Estimates for ideal, clean interfaces

1. Ti$_2$Se (100) [Pnnm]/Fe$_2$B (001) [I4/mcm] interface: ML-predicted r2SCAN+rVV10 work per unit area to separate the interface into two free surfaces 4.12 J/m²
2. I-42d CuAlSe2(110) on Pm-3m PbTiO3(110): ML-predicted r2SCAN+rVV10 work per unit area to separate the interface into two free surfaces 1.63 J/m²
3. LiTl (111) [Pm$\bar{3}$m]/CaCd$_2$Sb$_2$ (10$\bar{1}$1) [P$\bar{3}$m1] interface: ML-predicted r2SCAN+rVV10 (remark: this method failed a lab check: work of separation) work per unit area to separate the interface into two free surfaces 0.89 J/m²
4. I41md TaAs(103) on Cmcm NaAlF4(010): ML-predicted r2SCAN+rVV10 (remark: this method failed a lab check: work of separation) work per unit area to separate the interface into two free surfaces 0.22 J/m²
5. NbGa$_3$ (101) [I4/mmm]/NbAu$_2$ (10$\bar{1}$1) [P6/mmm] interface: ML-predicted r2SCAN+rVV10 work per unit area to separate the interface into two free surfaces 3 J/m²
6. P63/mmc C(0001) on R-3m RbLuO2(0001): ML-predicted r2SCAN+rVV10 (remark: this method failed a lab check: work of separation) work per unit area to separate the interface into two free surfaces 0.28 J/m²
7. ZrH$_2$ (112) [I4/mmm]/AlAs (110) [F$\bar{4}$3m] interface: ML-predicted r2SCAN+rVV10 (remark: this method failed a lab check: work of separation) work per unit area to separate the interface into two free surfaces 1.36 J/m²
8. NbPd$_3$ (001) [I4/mmm]/LuRh$_2$ (100) [Fd$\bar{3}$m] interface: ML-predicted r2SCAN+rVV10 work per unit area to separate the interface into two free surfaces 4.52 J/m²
9. Pm-3m PrCd(110) on Pnma HfSi(110): ML-predicted r2SCAN+rVV10 work per unit area to separate the interface into two free surfaces 2.36 J/m²
10. ScRh$_3$ (111) [Pm$\bar{3}$m]/MgPdF$_6$ (01$\bar{1}$2) [R$\bar{3}$] interface: ML-predicted r2SCAN+rVV10 (remark: this method failed a lab check: work of separation) work per unit area to separate the interface into two free surfaces 3.59 J/m²
11. V (100) [Im$\bar{3}$m]/HfB$_{12}$ (110) [Fm$\bar{3}$m] interface: ML-predicted r2SCAN+rVV10 work per unit area to separate the interface into two free surfaces 6.9 J/m²
12. Pm-3m PdCu3(111) on P63mc Ru7B3(10-10): ML-predicted r2SCAN+rVV10 work per unit area to separate the interface into two free surfaces 3.82 J/m²
13. Pm-3m NiAl(110) on P4/nmm NdOCl(001): ML-predicted r2SCAN+rVV10 (remark: this method failed a lab check: work of separation) work per unit area to separate the interface into two free surfaces 0.26 J/m²
14. LaPO$_4$ (001) (monazite structure) with a La (001) overlayer: ML-predicted r2SCAN+rVV10 (remark: this method failed a lab check: a work of adhesion's change between two substrates) reversible work per unit area to separate the interface into two free surfaces 1.05 J/m²
15. TiSi$_2$ (010) [Cmcm]/W$_2$B (001) [I4/mcm] interface: ML-predicted r2SCAN+rVV10 work per unit area to separate the interface into two free surfaces 5.8 J/m²
16. HfO$_2$ (001) [Pbca]/LuNbO$_4$ (110) [C2/c] interface: ML-predicted r2SCAN+rVV10 work per unit area to separate the interface into two free surfaces 1.44 J/m²
17. Se (10$\bar{1}$0) [P3$_1$21]/BaTiF$_6$ (01$\bar{1}$2) [R$\bar{3}$m] interface: ML-predicted r2SCAN+rVV10 work per unit area to separate the interface into two free surfaces 0.2 J/m²
18. MoP$_2$ (010) [Cmc2$_1$]/Zr$_5$Te$_4$ (110) [I4/m] interface: ML-predicted r2SCAN+rVV10 work per unit area to separate the interface into two free surfaces 1.19 J/m²
19. ZrMo$_2$ (110) [Fd$\bar{3}$m]/HfB$_2$ (0001) [P6/mmm] interface: ML-predicted r2SCAN+rVV10 work per unit area to separate the interface into two free surfaces 5.89 J/m²
20. Cu (100) [Fm$\bar{3}$m]/BN (100) [F$\bar{4}$3m] interface: ML-predicted r2SCAN+rVV10 (remark: this method failed a lab check: work of separation) work per unit area to separate the interface into two free surfaces 2.39 J/m²
21. PtCoO$_2$ (0001) [R$\bar{3}$m]/Nd$_2$O$_3$ (0001) [P$\bar{3}$m1] interface: ML-predicted r2SCAN+rVV10 (remark: this method failed a lab check: work of separation) work per unit area to separate the interface into two free surfaces 2.68 J/m²
22. I41/amd Sn(100) on C2/m AlWO4(20-1): ML-predicted r2SCAN+rVV10 (remark: this method failed a lab check: work of separation) work per unit area to separate the interface into two free surfaces 0.73 J/m²
23. Pm-3m NdB6(111) on C2/m TaSb2(001): ML-predicted r2SCAN+rVV10 work per unit area to separate the interface into two free surfaces 2.22 J/m²
24. V (111) [Im$\bar{3}$m]/SiS$_2$ (100) [Ibam] interface: ML-predicted r2SCAN+rVV10 (remark: this method failed a lab check: work of separation) work per unit area to separate the interface into two free surfaces 2.86 J/m²
25. C2/c Cu6Sn5(100) on Pm-3m BaZrO3(110): ML-predicted r2SCAN+rVV10 (remark: this method failed a lab check: work of separation) work per unit area to separate the interface into two free surfaces 0.92 J/m²
26. BeO (11$\bar{2}$0) (wurtzite structure) with a Cu (001) overlayer: ML-predicted r2SCAN+rVV10 (remark: this method failed a lab check: a work of adhesion's change between two substrates) reversible work per unit area to separate the interface into two free surfaces 0.69 J/m²
27. ScSi (010) [Cmcm]/Bi$_4$Se$_3$ (0001) [R$\bar{3}$m] interface: ML-predicted r2SCAN+rVV10 work per unit area to separate the interface into two free surfaces 1.19 J/m²
28. GdVO$_4$ (100) [I4$_1$/amd]/Sb$_2$Te$_2$Se (0001) [R$\bar{3}$m] interface: ML-predicted r2SCAN+rVV10 work per unit area to separate the interface into two free surfaces 0.28 J/m²
29. Fm-3m Ir(110) on P42/mnm TaO2(101): ML-predicted r2SCAN+rVV10 work per unit area to separate the interface into two free surfaces 3.69 J/m²
30. SrMg$_2$N$_2$ (0001) [P$\bar{3}$m1]/Cs$_2$ZrCl$_6$ (111) [Fm$\bar{3}$m] interface: ML-predicted r2SCAN+rVV10 work per unit area to separate the interface into two free surfaces 0.34 J/m²
31. Fm-3m Au(111) on Cmcm BaPd(010): ML-predicted r2SCAN+rVV10 work per unit area to separate the interface into two free surfaces 1.65 J/m²
32. I4/m Ti4O5(100) on R-3m RbHoS2(11-20): ML-predicted r2SCAN+rVV10 (remark: this method failed a lab check: work of separation) work per unit area to separate the interface into two free surfaces 1.34 J/m²